Calculated results with some random noise added

Q: What does approximate HSE06 hybrid DFT give for a substitutional La impurity at the Al site (La_Al) in alpha-Al2O3 (R-3c)?
A: The E(+1/0) - E_VBM is 0.18 eV.

Q: What does approximate HSE06 hybrid DFT give for Li on Mg's site next to N on O's site in MgO (Fm-3m)?
A: The E(0/−1) - E_VBM is 1.34 eV.

Q: What does approximate HSE06 hybrid DFT give for a defect pair of the O vacancy and the O vacancy (V_O–V_O) in o-HfO2 (Pca2_1)?
A: The E(+4/+2) - E_VBM is 3.63 eV.

Task: estimate the approximate HSE06 hybrid DFT result for a defect pair of a substitutional O impurity at the N site and a substitutional C impurity at the N site (O_N–C_N) in GaN.
Answer: E(+1/0) - E_VBM 0.61 eV

Task: estimate the approximate HSE06 hybrid DFT result for Ti on Si's site next to a vacancy of Si in beta-Si3N4 (P63/m) (remark: Ti_Si–v_Si(0) can rearrange into a lower defect; the host may rearrange around Ti_Si–v_Si(0); the host may rearrange around Ti_Si–v_Si(-1); Ti_Si–v_Si can rearrange into a lower defect).
Answer: E(0/−1) - E_VBM 1.55 eV

Task: estimate the approximate HSE06 hybrid DFT result for O on C's site next to a vacancy of C in 4H-SiC (P63mc).
Answer: E(+2/+1) - E_VBM 1.29 eV

Q: What does approximate HSE06 hybrid DFT give for a defect pair of a substitutional Te impurity and a substitutional Al impurity (Te_Si–Al_Si) in Si?
A: The E(+1/0) - E_VBM is 1.08 eV.

Q: What does approximate HSE06 hybrid DFT give for a defect pair of a substitutional F impurity at the O site and a substitutional F impurity at the O site (F_O–F_O) in sinoite (Si2N2O)?
A: The E(+2/0) - E_VBM is 3.46 eV.